Predictions of a model fitted to DFT for real and hypothetical materials (not first-principles results):

[ML-DFT-r2SCAN] monoclinic H6N4O3 [P21/c, #14]: r²SCAN energy gap without spin-orbit interaction = 3.76 eV
[ML-r2SCAN+rVV10] triclinic C24H30Dy2O18P6 [P-1, #2] (remark: 4f levels left out): estimated bandgap volume deformation potential αV = 1.49 eV
[ML-DFT-r2SCAN] CaRh2Ag2 [Pbcm]: C_abs/V of a small sphere in water (700–1350 nm) = 4.51 μm²/μm³
[ML-r2SCAN+U] trigonal Ba3Fe2MgO9 [P-3m1, #164]: B/G = 1.62